Ca2CuUS5 (Cmc21), neutral S vacancy, S-rich by ML-r2SCAN -> E_form 2.2 eV